WRe on amorphous HfO2
functional: ML-DFT (r2SCAN)
remark: a learned potential made the glass; this method failed a lab check
effective work function: 4.0 eV